Rough figures, taken from calculations and perturbed at random.

Modelling As at the Si position adjacent to vanadium at the Si position in 4H-SiC with approximate DFT-r2SCAN, one finds that the (+/2+) level relative to the valence band maximum is about 0.53 eV.
For Pt-vacancy-assisted migration of Pt-site Pd in Pt, approximate DFT-r2SCAN gives the migration energy (Em) for three-dimensional transport as about 0.82 eV.
The short answer is that the approximate DFT-HSE06 metastable (0/+) level's depth below the conduction band minimum for the O vacancy adjacent to the Sr vacancy in tetragonal TiSrO3 (I4/mcm) (remark: sensitive to the host's soft mode; the perfect host can distort, which the reference lacks) is about 3.04 eV.
The approximate DFT-HSE06 value of the metastable (2−/−) level's depth below the conduction band minimum for C at the O position adjacent to Si at the Hf position in ordered Hf0.5Zr0.5O2 (Pc, ordered alloy) is 2.24 eV.
For Ni-vacancy-assisted migration of Ni-site W in Ni, the activation energy for diffusion at the approximate DFT-r2SCAN level of theory is about 2.7 eV.
As for Sc on Mg's site next to interstitial H in MgO (Fm-3m), the Eb for Sc_Mg^{+} + H_i^{+} ⇌ (Sc_Mg–H_i)^{2+} (positive if bound) with approximate DFT-HSE06 comes out at -0.34 eV.
